Estimates only: a machine-learned model predicted what each named method would give, and no value below is a calculation or measurement. Some random noise has been added.

For the binding energy (separated minus paired, all defects neutral) of a pair of adjacent defects in SiGe, ordered as zinc blende (the real alloy is random) comprising a single Na atom replacing Ge and an extra C atom between lattice sites, surrogate HSE06 yields 3.6 eV.
Within surrogate HSE06, the interstitial trapping energy for the Ru interstitial attached to a vacancy whose nearest neighbours include four Te in germanium (remark: all defects neutral) comes to about 1.39 eV.
The surrogate HSE06 value of the neutral-pair binding energy (positive when the pair is more stable than its separate neutral parts) for SiGe, ordered as zinc blende (the real alloy is random) containing the La-on-Si substitution and a vacant Si site as nearest neighbours is 3.0 eV.
What does surrogate r2SCAN give for the dopant segregation energy of an interface between Ru (hcp) and Ge(110) containing interstitial N (remark: an idealized interface)? -1.6 eV.
Density functional theory with surrogate r2SCAN puts the segregation energy (dopant energy at the best interface site minus that inside the semiconductor) for an interface between HfOs (relaxed from COD 1523505) and Si(110) containing the Sb_Si substitutional defect (remark: an idealized interface) at about -0.6 eV.
For the pair dissociation energy (energy needed to split the neutral pair into isolated neutral defects) for the 1NN complex of a substitutional Hf atom with Mg on a host lattice site in Si (Fd-3m), the surrogate HSE06 value is 1.8 eV.
The surrogate HSE06 neutral-state binding energy for the first-neighbour pair formed by a single As atom replacing O and Bi at a site normally held by O in orthorhombic Si2N2O is 0.6 eV.
The relaxed work of separation obtained with surrogate r2SCAN+rVV10 for Sr(111) deposited over 4.1e14 atoms/cm² of Cl on W2B(101) (CuAl2 structure) (remark: this method has passed no lab check, and failed one on pairs that react) is 2.3 J/m2.
According to surrogate r2SCAN, the relaxed separation work for Rh(111) in contact with zabuyelite-type Li2CO3(001) across an interface containing an amount of O equivalent to 0.62 ML (remark: not checked against measurements) equals 0.09 J/m².
